Machine-learning estimates, not calculations

ZrSiS(001) grown on Ge2Sb2Te5(0001) by ML-estimated r²SCAN+rVV10 (remark: this method failed a lab check: work of separation) → work of separation 0.33 J/m²
film of Ni(001) on LiAlO2(100) by ML-estimated r²SCAN+rVV10 (remark: this method failed a lab check: a work of adhesion's change between two substrates) → work of separation 0.96 J/m²